formula; symmetry; case; theory; result
LaYTe₃; Pnma; at T = 300 K; ML-r2SCAN+rVV10; isotope-pure lattice thermal conductivity (LTC) 1.37 W/mK
PaTiFe₄Ag₂Pd₂O₁₄; Cm; at T = 300 K; ML-r2SCAN+U; isotope-pure lattice thermal conductivity (LTC) 3.7 W/mK
C₁₁H₁₇ClO₂; P1̄; -; ML-r2SCAN+rVV10; Tr(κ_L)/3 of the isotopically pure material at 300 K (BTE, r2SCAN functional) 1.49 W/mK
NiTe₂O₅; Pnma; at T = 300 K; ML-r2SCAN+U; isotope-pure lattice thermal conductivity (LTC) 2.16 W/mK
MgZn₂Te₃; Imm2; temperature: 300; ML-r2SCAN+rVV10; Tr(κ_L)/3 of the isotopically pure material at 300 K (BTE, r2SCAN functional) 13.7 W/mK
LaYAs₂O₈; Pm; at T = 300 K; ML-r2SCAN; isotope-pure lattice thermal conductivity (LTC) 2.63 W/mK
LiThSbO; P4/nmm; at T = 300 K; ML-r2SCAN; isotope-pure lattice thermal conductivity (LTC) 6.0 W/mK
HgWAsPSe₂; P3m1; -; ML-r2SCAN+rVV10; Tr(κ_L)/3 of the isotopically pure material at 300 K (BTE, r2SCAN functional) 7.9 W/mK